Estimates from a network trained on simulations for known or invented materials (not simulated directly):

[ML-r2SCAN+rVV10] CaRuGe (space group P4/nmm): plasma frequency = 1.84 eV